Learned estimates of DFT results for known or invented materials:

[ML-HSE06 with spin–orbit coupling] In0.4375Ga0.5625As0.4375Sb0.5625/In0.5Al0.5As0.875Sb0.125 heterostructure (substrate: In0.5625Al0.4375P(001)) (remark: this method failed a lab check): band offset CBM(In0.5Al0.5As0.875Sb0.125) − CBM(In0.4375Ga0.5625As0.4375Sb0.5625) = 0.14 eV
[ML-HSE06 with spin–orbit coupling] Zn0.0625Cd0.9375Te/Hg0.6875Zn0.3125Te on CdTe(001) (remark: this method failed a lab check): band offset CBM(Hg0.6875Zn0.3125Te) − CBM(Zn0.0625Cd0.9375Te) = -0.73 eV
[ML-HSE06 with spin–orbit coupling] InAs/In0.4375Al0.5625As0.5625Sb0.4375 heterostructure (substrate: InP(001)) (remark: this method failed a lab check): band offset CBM(In0.4375Al0.5625As0.5625Sb0.4375) − CBM(InAs) = 1.01 eV
[ML-HSE06 with spin–orbit coupling] Hg0.6875Zn0.3125S0.0625Te0.9375/CdTe heterostructure (substrate: Zn0.25Cd0.75Se(001)) (remark: this method failed a lab check): band offset CBM(CdTe) − CBM(Hg0.6875Zn0.3125S0.0625Te0.9375) = 0.68 eV
[ML-HSE06 with spin–orbit coupling] Al0.625Ga0.375As/Si heterostructure (substrate: Si0.75Ge0.25(001)) (remark: this method failed a lab check): band offset CBM(Si) − CBM(Al0.625Ga0.375As) = -0.49 eV
[ML-HSE06 with spin–orbit coupling] InAs0.625P0.375/AlAs heterostructure (substrate: InP(001)) (remark: this method failed a lab check): band offset CBM(AlAs) − CBM(InAs0.625P0.375) = 0.62 eV
[ML-HSE06 with spin–orbit coupling] In0.25Al0.3125Ga0.4375As0.6875Sb0.3125/Ge heterostructure (substrate: In0.4375Ga0.5625As(001)) (remark: this method failed a lab check): band offset CBM(Ge) − CBM(In0.25Al0.3125Ga0.4375As0.6875Sb0.3125) = -0.32 eV
[ML-HSE06 with spin–orbit coupling] In0.5625Al0.375Ga0.0625As/Cd0.6875Mg0.3125Se heterostructure (substrate: GaSb(001)) (remark: this method failed a lab check): band offset CBM(Cd0.6875Mg0.3125Se) − CBM(In0.5625Al0.375Ga0.0625As) = 0.10 eV
[ML-HSE06 with spin–orbit coupling] In0.125Al0.875P/In0.75Ga0.25As0.0625P0.9375 on GaAs(001) (remark: this method failed a lab check): band offset CBM(In0.75Ga0.25As0.0625P0.9375) − CBM(In0.125Al0.875P) = 0.07 eV
[ML-HSE06 with spin–orbit coupling] Zn0.25Mg0.75S0.4375Te0.5625/Hg0.5Cd0.5Se heterostructure (substrate: In0.625Al0.375As(001)) (remark: this method failed a lab check): band offset CBM(Hg0.5Cd0.5Se) − CBM(Zn0.25Mg0.75S0.4375Te0.5625) = -1.58 eV
[ML-HSE06 with spin–orbit coupling] In0.375Ga0.625As0.4375P0.5625/GaAs0.1875Sb0.8125 heterostructure (substrate: Al0.1875Ga0.8125P(110)) (remark: this method failed a lab check): band offset CBM(GaAs0.1875Sb0.8125) − CBM(In0.375Ga0.625As0.4375P0.5625) = -0.17 eV
[ML-HSE06 with spin–orbit coupling] Si0.46875Ge0.53125/Ge0.875Sn0.125 heterostructure (substrate: Si0.59Ge0.41(001)) (remark: this method failed a lab check): band offset CBM(Ge0.875Sn0.125) − CBM(Si0.46875Ge0.53125) = 0.07 eV
[ML-HSE06 with spin–orbit coupling] In0.1875Ga0.8125P/In0.125Al0.875As heterostructure (substrate: GaAs(110)) (remark: this method failed a lab check): band offset CBM(In0.125Al0.875As) − CBM(In0.1875Ga0.8125P) = -0.09 eV
[ML-HSE06 with spin–orbit coupling] In0.25Ga0.75As/AlAs0.25P0.75 on GaP(110) (remark: this method failed a lab check): band offset CBM(AlAs0.25P0.75) − CBM(In0.25Ga0.75As) = -0.06 eV
[ML-HSE06 with spin–orbit coupling] CdSe/In0.9375Al0.0625As0.5625Sb0.4375 on InAs(001) (remark: this method failed a lab check): band offset CBM(In0.9375Al0.0625As0.5625Sb0.4375) − CBM(CdSe) = 0.05 eV
[ML-HSE06 with spin–orbit coupling] Cd0.375Mg0.625S0.125Te0.875/MgTe heterostructure (substrate: CdTe(001)) (remark: this method failed a lab check): band offset CBM(MgTe) − CBM(Cd0.375Mg0.625S0.125Te0.875) = 0.63 eV
[ML-HSE06 with spin–orbit coupling] In0.75Ga0.25As0.75P0.25/GaAs0.5Sb0.5 heterostructure (substrate: InP(001)) (remark: this method failed a lab check): band offset CBM(GaAs0.5Sb0.5) − CBM(In0.75Ga0.25As0.75P0.25) = 0.47 eV
[ML-HSE06 with spin–orbit coupling] Al0.6875Ga0.3125As/In0.9375Al0.0625As on GaAs(110) (remark: this method failed a lab check): band offset CBM(In0.9375Al0.0625As) − CBM(Al0.6875Ga0.3125As) = -0.77 eV
[ML-HSE06 with spin–orbit coupling] Ge/In0.5625Al0.0625Ga0.375P heterostructure (substrate: GaAs(001)) (remark: this method failed a lab check): band offset CBM(In0.5625Al0.0625Ga0.375P) − CBM(Ge) = 0.18 eV
[ML-HSE06 with spin–orbit coupling] In0.25Al0.4375Ga0.3125Sb/Al0.625Ga0.375As0.5Sb0.5 heterostructure (substrate: GaSb(001)) (remark: this method failed a lab check): band offset CBM(Al0.625Ga0.375As0.5Sb0.5) − CBM(In0.25Al0.4375Ga0.3125Sb) = -0.19 eV
[ML-HSE06 with spin–orbit coupling] In0.4375Ga0.5625As/In0.875Ga0.125P on GaAs(001) (remark: this method failed a lab check): band offset CBM(In0.875Ga0.125P) − CBM(In0.4375Ga0.5625As) = 0.22 eV
[ML-HSE06 with spin–orbit coupling] In0.3125Ga0.6875As/In0.375Al0.5Ga0.125As heterostructure (substrate: GaAs(001)) (remark: this method failed a lab check): band offset CBM(In0.375Al0.5Ga0.125As) − CBM(In0.3125Ga0.6875As) = 0.44 eV
[ML-HSE06 with spin–orbit coupling] In0.8125Al0.0625Ga0.125Sb/In0.3125Al0.6875Sb on In0.875Ga0.125Sb(001) (remark: this method failed a lab check): band offset CBM(In0.3125Al0.6875Sb) − CBM(In0.8125Al0.0625Ga0.125Sb) = 0.69 eV
[ML-HSE06 with spin–orbit coupling] In0.4375Ga0.5625As0.0625P0.9375/In0.625Ga0.375As0.625P0.375 heterostructure (substrate: InP(001)) (remark: this method failed a lab check): band offset CBM(In0.625Ga0.375As0.625P0.375) − CBM(In0.4375Ga0.5625As0.0625P0.9375) = -0.36 eV
[ML-HSE06 with spin–orbit coupling] GaAs/ZnS0.5Se0.3125Te0.1875 heterostructure (substrate: Hg0.25Mg0.75S(110)) (remark: this method failed a lab check): band offset CBM(ZnS0.5Se0.3125Te0.1875) − CBM(GaAs) = 0.18 eV
[ML-HSE06 with spin–orbit coupling] Al0.1875Ga0.8125P/Si0.96875Ge0.03125 heterostructure (substrate: GaAs(110)) (remark: this method failed a lab check): band offset CBM(Si0.96875Ge0.03125) − CBM(Al0.1875Ga0.8125P) = -0.47 eV
[ML-HSE06 with spin–orbit coupling] GaAs/Al0.5625Ga0.4375As0.8125Sb0.1875 heterostructure (substrate: In0.0625Al0.9375P(001)) (remark: this method failed a lab check): band offset CBM(Al0.5625Ga0.4375As0.8125Sb0.1875) − CBM(GaAs) = -0.20 eV
[ML-HSE06 with spin–orbit coupling] In0.625Al0.375As/In0.4375Al0.5625As0.625P0.375 on GaAs(001) (remark: this method failed a lab check): band offset CBM(In0.4375Al0.5625As0.625P0.375) − CBM(In0.625Al0.375As) = 0.30 eV
[ML-HSE06 with spin–orbit coupling] AlAs0.125Sb0.875/In0.6875Al0.3125As0.5Sb0.5 heterostructure (substrate: In0.0625Ga0.9375Sb(001)) (remark: this method failed a lab check): band offset CBM(In0.6875Al0.3125As0.5Sb0.5) − CBM(AlAs0.125Sb0.875) = -0.70 eV
[ML-HSE06 with spin–orbit coupling] Zn0.25Cd0.5Mg0.25S/Si0.5Ge0.5 heterostructure (substrate: Si(001)) (remark: this method failed a lab check): band offset CBM(Si0.5Ge0.5) − CBM(Zn0.25Cd0.5Mg0.25S) = 0.18 eV
[ML-HSE06 with spin–orbit coupling] GaAs0.25P0.75/MgS0.4375Se0.5625 heterostructure (substrate: InP(001)) (remark: this method failed a lab check): band offset CBM(MgS0.4375Se0.5625) − CBM(GaAs0.25P0.75) = 0.63 eV
[ML-HSE06 with spin–orbit coupling] Al0.8125Ga0.1875As0.875Sb0.125/Si0.8125Ge0.1875 heterostructure (substrate: GaAs(001)) (remark: this method failed a lab check): band offset CBM(Si0.8125Ge0.1875) − CBM(Al0.8125Ga0.1875As0.875Sb0.125) = -0.55 eV